Ca3Ru on amorphous Al2O3 was studied in ML-r²SCAN (remark: a learned potential made the glass; this method failed a lab check), where its Φm,eff equals 3.28 eV.
Within ML-r2SCAN+rVV10, K3Sb2 (R-3m) is found to have an ωp of 1.51 eV.
amorphous Si69Mg31 oxynitride with 21% N was studied in ML-r²SCAN (remark: a learned potential made the glass), where its energy of formation equals -2.48 eV atom⁻¹.
MgO-SiO2-Al2O3 glass (33.3 mol% SiO2 and 7.5 mol% Al2O3, balance MgO) was studied in ML-r2SCAN with HSE06's shift (remark: a learned potential made the glass; this method failed a lab check), where its predicted Tauc optical gap equals 5.43 eV.
ScMg3N3 (Pmma) was studied in ML-r²SCAN, where its formation energy from the elements equals -1.14 eV atom⁻¹.
the Ni3Hf2Ge (10-10) surface (P63/mmc) was studied in ML-RPBE, where its *CO adsorption energy ΔE from RPBE equals -2.04 eV.
Within ML-r2SCAN+rVV10, Sn2Ni2TiSc (R3m) is found to have a predicted E_gap of 0.00 eV.
Within an ML model of the study of a defect (r2SCAN, against HSE06's band edges), I on O's site in Cd3ZnO4 (Pmn21) (remark: further charges may be stable) is found to have a ΔHf of the defect at EF = E_VBM + Eg/2 in its most favorable growth limit of 0.03 eV.
The (111) surface of Mg2CdAs2 (Ibca) (from the bulk band edges) was studied in ML-HSE06, where its IP equals 4.45 eV.
Rh2Ir2CuHf3 (I4/mmm) was studied in ML-r²SCAN, where its ωp equals 4.24 eV.
Y3NiAl3Ge2 (P-62m) was studied in ML-r²SCAN, where its ωp equals 3.17 eV.
Within ML-HSE06, the CaRaGeS4 (010) surface (P21/m) (from the bulk band edges) is found to have an IP of 6.53 eV.
YAu/Si(100), with interfacial Ga was studied in ML-r2SCAN with HSE06 band edges (remark: this method failed a lab check), where its electron Schottky barrier equals 0.19 eV.
Si0.9Al0.1O0.58N0.91 glass was studied in ML-r2SCAN+rVV10 (remark: a learned potential made the glass), where its tensile modulus equals 191 GPa.
AuSr8Ge3Te4 (R-3m) was studied in ML-r2SCAN+rVV10, where its predicted E_gap equals 0.00 eV.
a Ni3Bi/a-ZrO2 gate stack was studied in ML-r²SCAN (remark: a learned potential made the glass), where its unrelaxed W_sep equals 0.30 J m⁻².
SnKS2F (P21/m) was studied in ML-r²SCAN, where its CBM effective mass equals 0.48 m0.
Within ML-r²SCAN, I in the Ni matrix (T = 750 K) is found to have a grain boundary segregation free energy of -1.31 eV.
NiRb2Si5Se4S8 (I4/mcm) was studied in ML-r²SCAN, where its B0 equals 12.5 GPa.
Within ML-r2SCAN+rVV10, the PTeBr (101) surface (Pnma) is found to have an IP of 5.68 eV.
Ge2N2Te (C2/c) was studied in ML-GW (G0W0 from r2SCAN), where its predicted E_gap equals 2.06 eV.
Tc in the Mo matrix (T = 700 K) was studied in ML-r²SCAN, where its grain boundary segregation free energy equals -0.36 eV.
Within ML-HSE06, Ta2O5-Y2O3 glass (34 mol% Y2O3, balance Ta2O5) (remark: a learned potential made the glass) is found to have a predicted energy gap including band tails of 4.79 eV.
Ni(001) on BN(0001) (layered boron nitride structure) was studied in ML-r2SCAN+rVV10 with HSE06 band edges, where its electron Schottky barrier equals 2.82 eV.
CrInTeO6 (P321) was studied in an ML model of an optimally tuned hybrid with spin-orbit coupling, where its predicted E_gap equals 3.78 eV.
Within ML-r2SCAN, quasi-harmonic to first order, CaIrBi (F-43m) is found to have an average linear CTE at 300 K (r2SCAN) of 13.5 ppm/K.
Within ML-r2SCAN+rVV10, HfO2-Ta2O5-Nb2O5 glass (20.7 mol% Ta2O5 and 17.2 mol% Nb2O5, balance HfO2) (remark: a learned potential made the glass) is found to have a formation energy E_f of -3.27 eV atom⁻¹.
Within ML-r2SCAN+U, Mo8Ni7RaO32 (P3m1) is found to have a hole effective mass of 10.4 m0.
the WP (001) surface (P4/nmm) was studied in ML-RPBE, where its ΔE_S (RPBE) equals -0.64 eV.
Cu9Hf2Al (P4/mmm) was studied in ML-r²SCAN, where its predicted E_gap equals 0.00 eV.
The (023) surface of Ti4GaC2 (Cmcm) was studied in ML-PBEsol, where its E_vac − EF equals 3.78 eV.
In2Zn4Ta2Sr3 (P2221) was studied in ML-r²SCAN (remark: without LO-TO splitting), where its maximum zone-center phonon frequency (no LO-TO splitting) equals 227 1/cm.